Estimates from a network trained on simulations for real and hypothetical materials:

We ran ML-DFT-r2SCAN on monoclinic Ba₁₀Hg₃Zn₂Sn₅S₂₀ (C2) and found that its enthalpy of formation is -1.49 eV/atom. We ran ML-DFT-r2SCAN on Mg4Ga10Pd14Pt23 (Im-3m) and found that its enthalpy of formation is -0.58 eV/atom. We ran ML-r2SCAN+U on Nd8MnCr7O24 (P-1) and found that its enthalpy of formation is -3.13 eV/atom. We ran ML-DFT-r2SCAN on orthorhombic ZrP₂Se₆ (Fdd2) and found that its enthalpy of formation is -0.60 eV/atom. When orthorhombic La₃GeTe₂ (Fddd) is calculated with ML-r2SCAN+D4, the enthalpy of formation is -1.67 eV/atom. We ran ML-DFT-r2SCAN on rhombohedral RbNa₂WO₃F₃ (R3) and found that its enthalpy of formation is -2.74 eV/atom. We ran ML-DFT-r2SCAN on orthorhombic YMg₄H₉ (Cmcm) and found that its enthalpy of formation is -0.31 eV/atom. When hexagonal Zn₂In₂As₃Au₃ (P6₃/mmc) is calculated with ML-DFT-r2SCAN, the enthalpy of formation is -0.14 eV/atom. When rhombohedral La₂TeI₂ (R3̄m) is calculated with ML-vdW-DF-cx, the enthalpy of formation is -1.50 eV/atom. When orthorhombic NiMnZrO₄ (Imma) is calculated with ML-DFT-r2SCAN, the enthalpy of formation is -2.44 eV/atom. When ZnPbBi2 (I-42d) is calculated with ML-r2SCAN+rVV10, the enthalpy of formation is 0.12 eV/atom. We ran ML-r2SCAN+U on tetragonal LaCrO₄ (I4₁/amd) and found that its enthalpy of formation is -2.78 eV/atom. We ran ML-r2SCAN+rVV10 on cubic La₇Sc₂Al₇Ge₈ (Pm3̄n) and found that its enthalpy of formation is -0.74 eV/atom. When triclinic Sr₅GdMg₃Ti₇Co₂N₁₇ (P1) is calculated with ML-DFT-r2SCAN, the enthalpy of formation is -1.35 eV/atom. We ran ML-DFT-r2SCAN on trigonal Sn₂Mg₁₂In₇ (P3̄) and found that its enthalpy of formation is -0.09 eV/atom. We ran ML-r2SCAN+rVV10 on CsUInGe5Te9 (P21/m) and found that its enthalpy of formation is -0.38 eV/atom. We ran ML-DFT-r2SCAN on Pd4ZnAs (Pnma) and found that its enthalpy of formation is -0.42 eV/atom. We ran ML-DFT-r2SCAN on La2IrGa3 (Cm) and found that its enthalpy of formation is -0.76 eV/atom. We ran ML-DFT-r2SCAN on SrCa4Ga2 (P21/m) and found that its enthalpy of formation is -0.31 eV/atom. When cubic NiAl₂Te₄ (Im3̄m) is calculated with ML-DFT (LDA), the enthalpy of formation is -0.19 eV/atom. When ScRh16Pd7 (Cm) is calculated with ML-DFT-r2SCAN, the enthalpy of formation is -0.05 eV/atom. When Rb3LaAg10Se8 (R-3m) is calculated with ML-DFT-HSE06, the enthalpy of formation is -0.69 eV/atom. We ran ML-DFT-r2SCAN on orthorhombic Sr₃Ge₂ (Cmmm) and found that its enthalpy of formation is -0.61 eV/atom. When tetragonal FrLiZnSe₂ (I4̄m2) is calculated with ML-r2SCAN+rVV10, the enthalpy of formation is -1.24 eV/atom. When Mg3AgAu2 (P-3m1) is calculated with ML-DFT-r2SCAN, the enthalpy of formation is -0.49 eV/atom. When monoclinic ZnTeBiP (Cc) is calculated with ML-r2SCAN+rVV10, the enthalpy of formation is -0.18 eV/atom. We ran ML-r2SCAN+rVV10 on monoclinic La₆Sb₃P₂Te (C2/m) and found that its enthalpy of formation is -1.69 eV/atom. We ran ML-r2SCAN+rVV10 on orthorhombic AgBiTe₂ (Fdd2) and found that its enthalpy of formation is -0.14 eV/atom. We ran ML-DFT-HSE06 on SbNO5 (C2/c) and found that its enthalpy of formation is -0.64 eV/atom. When tetragonal Al₈Si (I4/mmm) is calculated with ML-DFT-r2SCAN, the enthalpy of formation is 0.09 eV/atom. We ran ML-DFT-r2SCAN on TaV5W4 (P4/mmm) and found that its enthalpy of formation is -0.03 eV/atom. We ran ML-DFT-r2SCAN on monoclinic CrNi₆Al₂ (C2/m) and found that its enthalpy of formation is -0.29 eV/atom.